According to ML-r2SCAN, the (110) surface of BaMg4Ge2 (space group P42/mnm) has a r²SCAN adsorption energy of Cl of -2.8 eV. At the ML-r2SCAN level, La incorporated on the Hf sublattice in ferroelectric orthorhombic HfO₂ (remark: further charges may be stable) shows a transition level ε(-/0) measured from the VBM of 0.7 eV. According to ML-r2SCAN+rVV10, rhombohedral GeSb₂Te₄(0001) on top of tetragonal MnGa(001) (remark: this method failed a lab check) has a W_sep of 1.7 J/m². According to ML-r2SCAN+rVV10, monolayer GaSe on RhTe2 has an ideal work of separation (unrelaxed) of 0.3 J/m². According to ML-r2SCAN, the (100) surface of BaAl6Tl (space group Pnma) has a surface energy per unit area of 0.7 J/m². According to ML-r2SCAN with HSE06 band edges, an interstitial H atom in GaAl₂N₃ (space group Cm, No. 8) (growth conditions giving the lowest defect formation energy) (remark: further charges may be stable) has a ΔHf (EF = E_VBM + Eg/2) of 2.1 eV. According to ML-r2SCAN, BaBi₂O₄ (space group P321, No. 150) has a K0 of 27 GPa. At the ML-HSE06 + SOC level, AlP/Ge on Ge(110) (remark: this method failed a lab check) shows an Ec(second layer) - Ec(first layer) of 0.3 eV. According to ML-r2SCAN+rVV10, Zr₀.₅₄P₀.₁₁Te₀.₃₅ glass (remark: a learned potential made the glass) has a Young's modulus E of 69 GPa. At the ML-r2SCAN+rVV10 level, the WLi₂Se₄ homobilayer (remark: this method failed a lab check) shows a work of separation W_sep of 0.21 J/m². At the ML-r2SCAN level, LiTaTiTeO₈ (space group R3, No. 146) shows a K0 of 148 GPa. At the ML-r2SCAN level, the (103) surface of TiRh8 (space group I4/mmm) shows a WF of 4.6 eV.